Estimates, from a fitted model

ML-estimated band gap energy [eV]:
SCr2O4, 2.57
Sc5KS8, 2.00
TaBaAsO2, 0.77
Tc3Rb3I4S4, 1.34
CI0.02O0.98, 6.38
Ni2ZnO3, 3.47
ZnS0.9Se0.1, 3.36
MgSmPO, 2.24
SrMnSb4Mo2O15, 2.09
AgZr2F9, 5.64
ErLa3Se6, 1.38
Cd2AlNaS4, 3.14
KSb3S5, 1.85
RbCoB5O9, 3.67
La1.53Ti0.47O2.28N0.66, 2.17
Ce2Li2N3, 1.90
NiGe4P4, 0.92
Ni0.62Fe0.38O, 2.80
Ga2SiAg2S6 (Cc), 3.03
CuPS3Tl, 2.17
Mn2LiNaSe5, 0.95
CaAgP0.06As0.94, 0.52
Ge0.4CRu0.6, 1.27
Na5CsSe3, 2.50
AuInLa2Se5, 1.45
Ba0.04Xe0.96, 8.48
Ti2KCl7, 2.52
Cs2As0.15P0.85H5O6, 5.78
Cd0.15Zn0.85Hg3S2Cl4, 2.54
Zn0.7S0.85Ga0.3Sb0.15, 2.17
Zn3CrS2O4 (P21/c), 2.24
Dy2RbBr7, 4.84